Machine-learning estimates, not calculations

Calculations on a Mo3Ge (111)/RbSmO2 (0001) stack with ML-estimated r²SCAN+rVV10 (remark: this method failed a lab check: work of separation) yield a work of separation of 0.6 J/m².

Calculations on a HoRh (111)/HfB2 (10-11) stack with ML-estimated r²SCAN+rVV10 yield a work of separation of 3.6 J/m².